Machine-learned estimates follow: all values approximate what the named method would give, and none is a calculation or measurement. Some random noise has been added.

With the ML-predicted HSE functional, the total binding energy (neutral cluster relative to all its separate neutral parts, positive if bound) for the dopant-decorated vacancy BeBi2V in diamond-cubic Ge (Fd-3m, #227) works out to 4.3 eV.
Method: ML-predicted HSE; property: pairing energy (positive means attraction) for neutral defects; structure: the tungsten-cobalt pair (W_Ga–Coᵢ) in cubic gallium monoarsenide; value: 1.0 eV.
In this work, the dopant segregation energy (positive if the dopant prefers the semiconductor interior to every interface site) for substitutional Sn at the interface of Si(110) with an overlayer of Nb (remark: an idealized interface) at the ML-predicted r²SCAN level is -0.91 eV.
The value we adopt for the ML-predicted r²SCAN bulk-to-interface segregation energy of the Ta2C/Si(001) interface with the Te-on-Si substitution (remark: an idealized interface) is -2.18 eV.
